Estimates for ideal, clean interfaces

At the surrogate r²SCAN+rVV10 level, Pm-3m ThRh3(100) on Pm-3m NiAl(110) shows an ideal work of separation of 4.29 J/m2.
According to surrogate r²SCAN+rVV10, P6_3/mmc Sr(10-11)/I4_1/amd Mo2N(100) has an ideal work of separation of 1.75 J/m2.